Approximate values: calculated results with some random noise added.

Using approximate r2SCAN+rVV10, we find that the separation work for Fm-3m ErAs(100) on C2/m As2Te3(100) (remark: this method failed a lab check: work of separation) is about 0.3 J/m^2.
The predicted E(+1/0) - E_VBM for nitrogen incorporated on the oxygen sublattice paired with a vacancy on the oxygen sublattice in B1 MgO, using approximate DFT-HSE06, is 2.92 eV.
For vacancy-assisted diffusion of substitutional palladium on aluminum sites in fcc Al (Fm-3m), approximate DFT-r2SCAN gives the formation energy of a vacancy as 0.28 eV.
This section concerns Pb3Ta/Al2O3 (remark: a learned potential made the glass), whose work of adhesion W_ad for rigid separation in approximate DFT-r2SCAN is 0.46 J/m^2.
When Ge substituting for Ga or In at the In0.5Ga0.5As/InP(001) interface (sheet concentration of 1.43×10¹⁴ atoms/cm²) is treated with approximate DFT-HSE06, the impurity energy difference (In0.5Ga0.5As bulk minus InP bulk) is about -0.27 eV.
The valence band offset E_v(In2Se3-oct) − E_v(Bi2Te2Se) obtained with approximate r2SCAN+rVV10 with HSE06 band edges for Bi2Te2Se on In2Se3-oct (remark: this method failed a lab check: barrier for holes) is about -1.0 eV.
If you need the work of adhesion W_adh for rigid separation for the WSi2(110)/1L-WS2 contact, approximate r2SCAN+rVV10 gives 0.4 J/m^2.
If approximate DFT-r2SCAN is used for vacancy-assisted diffusion of substitutional ruthenium on titanium sites in C54 Si2Ti (Fddd), the resulting E_m along [0 1 1] is 4.3 eV.
The approximate DFT-HSE06 result for the ΔE_m for 3D migration of Sb migration by the interstitial mechanism in Sc2O3 (Ia-3, bixbyite, charge +1) is about 2.7 eV.
Method: approximate PBE0; property: E_bind for Si_B^× + Si_B^× -> (Si_B–Si_B)^× (> 0 is attractive); structure: silicon incorporated on the boron sublattice paired with silicon incorporated on the boron sublattice in hexagonal BN; value: about 1.14 eV.
Approximate r2SCAN (Ansatz, unrelaxed) segregation energy ΔE_seg vs. bulk for As substituting for Si in plane 2 (site 1, 4 Si neighbors) at the a-Ti0.50Si0.50/Si interface, wide sample 3: about -0.34 eV.
If you need the segregation energy ΔE_seg vs. bulk for B for Si in the film (site 2, with 2 Ti, 3 Ge and 1 Si as neighbours) at a contact of amorphous Ti0.33(Si,Ge)0.67 on Si0.5Ge0.5, sample 3, approximate r2SCAN (VASP, relaxed) gives -0.18 eV.
This section concerns scandium incorporated on the hafnium sublattice paired with silicon incorporated on the hafnium sublattice in monoclinic HfO2 (P21/c) (remark: some electrons of Sc_Hf–Si_Hf(-3) may be the host's own; some electrons of Si_Hf(-2) may be the host's own), whose E_bind for Sc_Hf′ + Si_Hf′′ -> (Sc_Hf–Si_Hf)′′′ (> 0 is attractive) in approximate DFT-r2SCAN is 0.0 eV.
According to approximate DFT-r2SCAN, the solute segregation energy at the strongest trapping site for Sb in Ag at 600 K equals about -0.71 eV.
What does approximate DFT-HSE06 give for the E_bind for neutral pair from neutral constituents (> 0 is attractive) of selenium incorporated on the phosphorus sublattice paired with zinc incorporated on the indium sublattice in zinc-blende InP (F-43m)? about 1.89 eV.
Question: For In0.5625Ga0.4375As/In0.1875Al0.8125As0.75Sb0.25 on In0.5Ga0.5As(001), what is the valence band offset E_v(In0.5625Ga0.4375As) − E_v(In0.1875Al0.8125As0.75Sb0.25) in approximate HSE06+SOC? Answer: 0.24 eV.
The predicted conduction band offset E_c(Al0.25Ga0.75N) − E_c(GaN) for the Al0.25Ga0.75N/GaN(0001) interface, using approximate DFT-r2SCAN, is 0.33 eV.
Our approximate r2SCAN+rVV10 with HSE06 band edges estimate of the valence band offset E_v(ZrSeS) − E_v(MoSeTe) for MoSeTe on ZrSeS (remark: unreliable, as it has next to no gap; this method failed a lab check: barrier for holes) is about -1.07 eV.
